Properties predicted by machine learning for known or invented materials (not simulated directly)

With ML-r2SCAN+rVV10, we obtain for a neutral Be vacancy in Be7ZnTe8 in F-43m, No. 216 (Be-rich growth conditions) a defect formation energy of 2.20 eV.

Calculations on a neutral C vacancy in ZnZr3C in P4_222, No. 93 (C-rich growth conditions) with ML-DFT-r2SCAN yield a defect formation energy of 2.77 eV.

With ML-DFT-r2SCAN, we obtain for a neutral Hf vacancy in HfCu2Ge2 in I4/mmm (Hf-rich) a defect formation energy of 1.71 eV.

With ML-DFT-r2SCAN, we obtain for a neutral O vacancy in C11H14O3S2 in P2_1, No. 4 (O-rich growth conditions) a defect formation energy of 2.17 eV.